Estimates, from a fitted model

# ML-estimated heat of formation [eV/atom]; ML-estimated thermal conductivity κ [W/(m K)]; ML-estimated bulk modulus B [GPa]
Ga₂(TeY₄)₃ is -0.80 1.10 54
LuSe₆ is -0.66 8.8 24.0
ScCd₃P₂Cl₃ is -1.15 1.59 43.0
LaAl₀.₂₁Ni₄.₇₉ is -0.28 28.7 138
TeS is 0.00 1.91 17.0
Sn₄Ru₅ (P6₃/mmc, hexagonal) is -0.12 5.6 165
InAsO4 is -1.69 10.6 88
Ti₀.₁₄Y₀.₈₆O₁.₉₀₉ is -3.63 2.74 158
Tm₃Tb₄Te₂Br₃O₇ is -3.21 1.91 64
Yb₀.₂Y₀.₈OF is -4.22 3.72 133
EuSb₄WS₉ is -0.64 0.80 35.0
Ni₃Te₄ is -0.25 18.6 67
BiH₃ is 0.28 4.12 13.4
Sm₂Mn₃Sn₆ is -0.43 5.9 66
ClW₂ (Fd3̄m, cubic) is -0.22 11.3 130
Li0.94In1.06 (Fd-3m) is -0.28 21.7 39.3